{"formula": "K₂AgAlAs₂", "sg": "No. 72", "xc": "ML-r2SCAN+rVV10", "widest phononic band gap [cm-1]": 38}
{"formula": "BeAlAsTe", "sg": "P63mc", "xc": "ML-r2SCAN+rVV10", "widest phononic band gap [cm-1]": 143}
{"formula": "SrMgIn4O8", "sg": "Imma", "xc": "ML-DFT-r2SCAN", "widest phononic band gap [cm-1]": 5}
{"formula": "Sr₃Zn₃Mo₄O₁₈", "sg": "No. 82", "xc": "ML-DFT-r2SCAN", "widest phononic band gap [cm-1]": 280}
{"formula": "HfMnGe", "sg": "No. 189", "xc": "ML-DFT-r2SCAN", "widest phononic band gap [cm-1]": 9}
{"formula": "Ca₂BiMnO₆", "sg": "No. 36", "xc": "ML-r2SCAN+U", "widest phononic band gap [cm-1]": 140}
{"formula": "BaAg₂TiS₄", "sg": "No. 23", "xc": "ML-DFT-r2SCAN", "widest phononic band gap [cm-1]": 75}
{"formula": "V₆BiS₃O₂₁", "sg": "No. 148", "xc": "ML-r2SCAN+U", "widest phononic band gap [cm-1]": 206}
{"formula": "InAl₅", "sg": "No. 182", "xc": "ML-DFT-r2SCAN", "widest phononic band gap [cm-1]": 15}
{"formula": "Ba₅P₄", "sg": "No. 64", "xc": "ML-r2SCAN+rVV10", "widest phononic band gap [cm-1]": 67}
{"formula": "Pb2MgWO6", "sg": "Pnma", "xc": "ML-DFT-r2SCAN", "widest phononic band gap [cm-1]": 67}
{"formula": "MgIn₂Se₄", "sg": "No. 2", "xc": "ML-r2SCAN+rVV10", "widest phononic band gap [cm-1]": 16}